ML-r2SCAN meta-GGA gives Ag5Au4Ge [Immm, no. 71] a 450 nm reflectance of 62.5 %. ML-r2SCAN meta-GGA gives Co3Ni2MoRu [P-4] a 450 nm reflectance of 65.5 %. ML-r2SCAN meta-GGA gives BaCaSi [Cmcm, no. 63] a 450 nm reflectance of 41.8 %. ML-r2SCAN meta-GGA gives NiPt3Si4 [P21/m] a 450 nm reflectance of 45.7 %. ML-r2SCAN meta-GGA gives Ga5LaRh6 [Cmmm, no. 65] a 450 nm reflectance of 47.8 %. ML-r2SCAN meta-GGA gives NiSiZr4 [I422, no. 97] a 450 nm reflectance of 51.5 %. ML-r2SCAN meta-GGA predicts that O2ScZr3 [Pnnm, no. 58] has a 450 nm reflectance of 46.2 %. ML-r2SCAN meta-GGA gives HfMgPtRh [F-43m, no. 216] a 450 nm reflectance of 35.3 %. ML-r²SCAN+rVV10 predicts that YAg2Sn3MoAs6S [P1] has a 450 nm reflectance of 47.3 %. ML-r2SCAN meta-GGA gives As2GaPt9 [P4/mmm, no. 123] a 450 nm reflectance of 61.9 %. ML-r2SCAN meta-GGA predicts that AlNbPt [I4mm, no. 107] has a 450 nm reflectance of 50.9 %. ML-r2SCAN meta-GGA gives AgMg5Sc2 [Amm2, no. 38] a 450 nm reflectance of 54.1 %. ML-r2SCAN meta-GGA predicts that Mg5Si2Sr5 [C2/m, no. 12] has a 450 nm reflectance of 48.6 %. ML-r²SCAN+rVV10 gives In2VSe5 [Cm] a 450 nm reflectance of 33.7 %. ML-r2SCAN meta-GGA gives Ir17La8Rh6Zn2 [R-3, no. 148] a 450 nm reflectance of 57.9 %. ML-r2SCAN meta-GGA predicts that AsHfS [Immm, no. 71] has a 450 nm reflectance of 40.5 %. ML-r2SCAN meta-GGA predicts that Ir4La3P4 [Immm, no. 71] has a 450 nm reflectance of 43.7 %. ML-r2SCAN meta-GGA gives Mg3Sc2Zn2 [Cmmm, no. 65] a 450 nm reflectance of 59.0 %. ML-r2SCAN meta-GGA predicts that Ca6InRu2 [C2/m, no. 12] has a 450 nm reflectance of 51.0 %. ML-r2SCAN meta-GGA gives Mg2PtSr2 [Cmcm, no. 63] a 450 nm reflectance of 49.0 %. ML-r2SCAN meta-GGA predicts that Cr2Ga3Pd [P4/mmm, no. 123] has a 450 nm reflectance of 51.5 %. ML-r2SCAN meta-GGA predicts that Cr24Ga4Hf3Ti [P-4, no. 81] has a 450 nm reflectance of 52.2 %. ML-r2SCAN meta-GGA gives CaGa6Pt3Rh3Sc2 [C2/m, no. 12] a 450 nm reflectance of 49.0 %. ML-r²SCAN+rVV10 gives AsP2Y3 [Immm, no. 71] a 450 nm reflectance of 34.3 %. ML-r2SCAN meta-GGA predicts that Al3Nb12W [Pmmm, no. 47] has a 450 nm reflectance of 57.9 %. ML-r²SCAN+rVV10 gives Te5Y3 [P63/mcm, no. 193] a 450 nm reflectance of 39.7 %. ML-r2SCAN meta-GGA gives CuGe2SnSr [I-4m2, no. 119] a 450 nm reflectance of 55.8 %. ML-r2SCAN meta-GGA predicts that AgNi4Pt7 [P-3m1, no. 164] has a 450 nm reflectance of 62.9 %. ML-r2SCAN meta-GGA gives InO19Ru3Ti6 [P21, no. 4] a 450 nm reflectance of 24.7 %. ML-r2SCAN meta-GGA gives C4Nb5O [R-3m, no. 166] a 450 nm reflectance of 46.1 %. ML-r2SCAN meta-GGA predicts that CuNb2Si3 [P63/mmc, no. 194] has a 450 nm reflectance of 49.2 %. ML-r2SCAN meta-GGA gives Sr4YZrIr3Rh3 [P312] a 450 nm reflectance of 44.4 %.